Estimates, from a fitted model

# ML-estimated fundamental gap [eV]; ML-estimated Debye temperature θ_D [kelvin]; ML-estimated formation energy [eV/atom]
Ti0.95Ge0.05O2: 3.25 700 -3.21
NdTi3N5: 1.00 607 -1.68
La9Hf6Ni12S12O8: 0.93 292 -1.97
Li0.8Tl0.2Sb3PbS6: 1.50 197 -0.45
Zn0.95Mn0.05Te: 2.30 218 -0.58
Cs2PbBr2.26Cl3.74: 2.63 116 -1.48
Al0.8In0.2As: 2.15 348 -0.53
K0.5Na0.5ZrCuTe3: 0.46 168 -0.88
Bi3SbTe7: 0.18 161 -0.14
Ca1.6Sr0.4WO5: 3.98 419 -2.95
Mg1.73Cd1.27P2 (P4_2/nmc, tetragonal): 1.54 324 -0.58
Mn2ZnS3 (C2/m, monoclinic): 2.74 322 -1.01
KY2Ag3Te5: 1.29 177 -0.99
Ge2Ag2Te5: 0.48 149 -0.12
BaSrMg4Sb2P2: 1.36 308 -0.98
LaCdO2: 2.60 307 -2.61
BaMnGeS4: 2.88 248 -1.28
PrCdAs2Ag: 0.60 237 -0.73
Na2Ba3(P2O7)2: 6.57 363 -2.96
MgCu2Ge0.52Sn0.48Se4: 1.36 245 -0.59
CdSr5Se6: 2.97 235 -2.02
Ag0.01Mg0.99TiO3: 4.06 680 -3.26
MgSbO2I: 3.27 228 -1.77
Ba0.65Sr1.35ZnWO6: 3.61 364 -2.72
Al2S2Se2Sr (Cccm, orthorhombic): 4.38 282 -1.62
BaGeCuS3: 2.44 270 -1.12
Sn2SbSe2Cl3: 1.82 169 -0.70
Cl0.97Br0.03: 3.15 147 -0.14
BaZr0.7Fe0.3O3: 2.56 477 -3.27
Ca2ScGa0.2Al0.8Te5: 1.27 203 -1.36
Sn0.95In0.04Si0.0012Ga0.0388Te: 0.30 189 -0.30
Zn0.94Ga0.05P0.06Se0.95: 2.45 278 -0.82